According to an ML model of a dielectric-dependent hybrid + spin-orbit coupling, the Y<sub>x</sub>Bi<sub>1−x</sub>ScO<sub>3</sub> (x = 0.5)/KSbTe<sub>3</sub> heterojunction on a (001) SrHfO<sub>3</sub> substrate (remark: this method failed a lab check) has a CBO (KSbTe<sub>3</sub> relative to Y<sub>0.5</sub>Bi<sub>0.5</sub>ScO<sub>3</sub>) of -1.7 eV.